BaAsSAl in R-3m / ML-HSE06 / predicted least direct gap with spin-orbit coupling 1.6 eV
ordered Rb<sub>0.5</sub>K<sub>0.5</sub>F in Pmc2<sub>1</sub> / ML-r²SCAN / predicted least direct gap with spin-orbit coupling 6.5 eV
K<sub>2</sub>CdIn<sub>6</sub>Si<sub>4</sub>Se<sub>13</sub> in P-4 / ML-HSE06 / predicted least direct gap with spin-orbit coupling 1.8 eV
CaTlInBi2Br8F6 in P21/c / ML-HSE06 / predicted least direct gap with spin-orbit coupling 2.3 eV